* amorphous SiO2/HfO2 gate stack with 50% Ge–50% Zr oxide dipole layer: ML-DFT (r2SCAN) (remark: a learned potential made the glass; this method failed a lab check; the HfO2 is largely crystalline) change in threshold voltage -0.08 V
* GdTaO4 (gadolinium tantalate) (Cmc2_1, No. 36): ML-hybrid DFT (HSE06) estimated E_g 5.1 eV